Machine-learning estimates, not calculations

| Crystal | Functional | Remark | Result |
|---|---|---|---|
| BN(110) (F-43m) covered by YPt3(110) (Pm-3m) | ML-r2SCAN+rVV10 | this method failed a lab check: work of separation | separation work 1.88 J m⁻² |
| I4/mcm Mo2B(001) on Pm-3m Sr3SnO(100) | ML-r2SCAN+rVV10 | - | separation work 2.13 J m⁻² |
| Fm-3m Ca(100) on Pm-3m MgAu(110) | ML-r2SCAN+rVV10 | - | separation work 1.62 J m⁻² |
| Mo5Si3(110) (I4/mcm) covered by MoC(10-10) (P-6m2) | ML-r2SCAN+rVV10 | - | separation work 4.77 J m⁻² |
| P6/mmm YSi2(10-10) on Fm-3m PbF2(110) | ML-r2SCAN+rVV10 | this method failed a lab check: work of separation | separation work 0.31 J m⁻² |
| P213 CoSi(100) on Pm-3n Mo3Ge(100) | ML-r2SCAN+rVV10 | - | separation work 3.8 J m⁻² |
| Zn(0001) in contact with HfN(001) | ML-r2SCAN+rVV10 | this method has passed no lab check, and failed one on pairs that react | ideal work of separation (W_sep) 1.9 J m⁻² |
| Bi2O2Te(101) (I4/mmm) covered by Be(10-10) (P63/mmc) | ML-r2SCAN+rVV10 | this method failed a lab check: work of separation | separation work 1.13 J m⁻² |